Estimated by a model fitted to DFT

Formula  Method  Remark  Work of separation [J/m^2]
As(0001) on a RbTmS2(10-14) substrate  ML-estimated r2SCAN+rVV10  this method failed a lab check: work of separation  0.34
HfRu(100) on a Fe2B(001) substrate  ML-estimated r2SCAN+rVV10  -  4.74
trigonal La2O3(0001) on a CrCl3(0001) substrate  ML-estimated r2SCAN+rVV10  -  0.27
MgB9N(0001) on a GdGaO3(110) substrate  ML-estimated r2SCAN+rVV10  -  2.09
NiSi(001) on a Sr4P2O(001) substrate  ML-estimated r2SCAN+rVV10  this method failed a lab check: work of separation  1.46
V(110) on a Ru(10-10) substrate  ML-estimated r2SCAN+rVV10  -  6.05
PdTe(10-10) on a PdCoO2(01-12) substrate  ML-estimated r2SCAN+rVV10  -  0.96
IrO2(100) on a TaB2(0001) substrate  ML-estimated r2SCAN+rVV10  -  5.33
Pnma LaGaO3(100) on Pnma YF3(010)  ML-estimated r2SCAN+rVV10  -  1.33
Fe(110) on TiO2(001) (brookite structure)  ML-estimated r2SCAN+rVV10  this method failed a lab check: a work of adhesion's change between two substrates  2.01
Sn(101) on a Ti(10-10) substrate  ML-estimated r2SCAN+rVV10  -  3.05
P4/mbm V3B2(100) on P2/c LuTaO4(010)  ML-estimated r2SCAN+rVV10  this method failed a lab check: work of separation  1.52
Al(111) on a ZrB2(11-20) substrate  ML-estimated r2SCAN+rVV10  -  3.27
P6222 NbGe2(10-10) on P-31m Ta2N(10-10)  ML-estimated r2SCAN+rVV10  -  3.74
TaAs2(20-1) on a Si3Ge(210) [diamond structure (310)] substrate  ML-estimated r2SCAN+rVV10  this method failed a lab check: work of separation  1.82
NbSe2(0001) on a RbHoS2(10-14) substrate  ML-estimated r2SCAN+rVV10  this method failed a lab check: work of separation  0.37
Zr(0001) on a ScN(100) substrate  ML-estimated r2SCAN+rVV10  this method failed a lab check: work of separation  2.29
Ti3B4(001) on a Ba2ZrO4(110) substrate  ML-estimated r2SCAN+rVV10  this method failed a lab check: work of separation  1.24
VP(10-10) on a cubic CuI(100) substrate  ML-estimated r2SCAN+rVV10  this method failed a lab check: work of separation  1.02
TiSi(001) on an YAg(110) substrate  ML-estimated r2SCAN+rVV10  -  2.33
NbP(101) on a Co2FeAl(110) substrate  ML-estimated r2SCAN+rVV10  -  3.51
Ni3B(010) on a RuO2(100) substrate  ML-estimated r2SCAN+rVV10  -  3.27
Cr(110) on a CaBr2(010) substrate  ML-estimated r2SCAN+rVV10  this method failed a lab check: work of separation  0.74
La2BiO2(103) on a ZrSi2(010) substrate  ML-estimated r2SCAN+rVV10  -  1.82